Estimates for ideal, clean interfaces

Calculations on Pnma Ni2Si(101) on Fm-3m Al(110) with estimated r²SCAN+rVV10 yield a work per unit area to separate the interface into two free surfaces of 3.11 J m⁻².

Calculations on a cubic cobalt aluminide (100)/cubic lanthanum monosulfide (100) junction with estimated r²SCAN+rVV10 yield a work per unit area to separate the interface into two free surfaces of 3.17 J m⁻².